Properties predicted by machine learning

Formula  Functional  Remark  p-type SBH [eV]
PtSi/F-terminated diamond(111)  ML-r2SCAN with HSE06 band edges  this method failed a lab check  4.24
RhO2 on ZnSe(110)  ML-r2SCAN with HSE06 band edges  this method failed a lab check  0.65
Mg2La/AlGaAs2(001)  ML-r2SCAN with HSE06 band edges  this method failed a lab check  1.20
YGa2 on InAlP2(110)  ML-r2SCAN with HSE06 band edges  this method failed a lab check  1.30